crystal & space group & system & method & remark & result \\
\hline
tin oxide (SnO) & Cmcm, #63 & (131) facet & ML-r2SCAN+rVV10 & - & surface energy per unit area 0.41 J m⁻² \\
CaPd3Si2 & Imma & - & ML-r²SCAN & - & E_form -0.80 eV/atom \\
Li2MgTa2Nb2O8 & P2/m, #10 & - & ML-r²SCAN & - & ε_s 14.8 \\
CeLuAs2O8 & P6_222, #180 & - & ML-r2SCAN+U & without LO-TO splitting & highest optical phonon frequency at Γ 922 cm^-1 \\
Cs2InGaTe4 & I-42m & - & ML-r2SCAN+rVV10 & - & bulk elastic modulus 20.3 GPa \\
Zr2Zn10Ag4Ge4As & P-43m & - & ML-r²SCAN & - & shear elastic modulus 28.8 GPa \\
Dy2YO5 & C2/c & - & ML-r2SCAN, with HSE06's ε∞ & - & ε_s 15.3 \\
amorphous P65Fe11Nb20Ta4 & - & - & ML-r²SCAN & a learned potential made the glass; the modulus is about 15% above a fully relaxed glass's & tensile modulus 128 GPa \\
Hf4Ti28Cd16CN7 & P4/mmm, #123 & - & ML-HSE06 & - & estimated electronic band gap 0.00 eV \\
Ga2Te5Mo3O24 & R3, #146 & - & ML-r²SCAN & - & effective mass (holes) 6.3 m₀ \\
Sr3La2Cr2Ti3O15 & Cmmm & - & ML-HSE06 & - & electronic contribution to the dielectric constant 5.12 \\
La3TiO4Cl5 & Pnma, #62 & - & ML-HSE06 & - & ε_s 16.8 \\
C4H7AsO2S2 & Fdd2, #43 & - & ML-r2SCAN+rVV10 & - & conduction-band effective mass 2.9 m₀ \\
Cu2HgGeS4 & Pmn2_1, #31 & point defect Cr(Cu) & ML-DD-RSH-CAM & further charges may be stable & (+1/0) charge transition level above the VBM 1.57 eV \\
MgSnAsP & Cc, #9 & - & ML-HSE06 & - & E_form -0.38 eV/atom \\
BiRhTeO6 & P3, #143 & - & ML-r²SCAN & - & estimated electronic band gap 1.59 eV \\